# Neural-network predictions for real and hypothetical materials

ML-r2SCAN+D4 predicts that monoclinic Ge2P2Se6 (P21/c, No. 14) has a bulk modulus of 19 GPa. ML-r2SCAN and r2SCAN+rVV10 gives orthorhombic AuLaBaTeSe2 (Cmcm, No. 63) a static dielectric constant of 16. ML-HSE06+SOC predicts that the In0.75Al0.25As0.875Sb0.125/In0.625Al0.375As0.5Sb0.5 interface, (110) orientation, at the in-plane lattice constant of GaSb (remark: this method failed a lab check) has a hole barrier from the first layer into the second of -0.2 eV. ML-r2SCAN+rVV10 gives triclinic B6H8C2Br9N3O4 (P-1, No. 2) a mean electron effective mass of 7 m_e. ML-r2SCAN+U+rVV10 gives monoclinic Mo2VSe2Te4 (C2, No. 5) (remark: without LO-TO splitting) a highest zone-center phonon frequency of 329 cm-1. ML-DFT-r2SCAN gives triclinic Ni4NbTi8Ta (P-1, No. 2) a plasma frequency of 2.1 eV. ML-r2SCAN+rVV10 predicts that tetragonal Tc6YSi2 (I4/mmm, No. 139) has a predicted band gap of 0.0 eV. ML-DFT-r2SCAN predicts that a (210)-oriented orthorhombic CuZn surface (Pmn21, No. 31) has an adsorption energy of H by r2SCAN of -0.1 eV.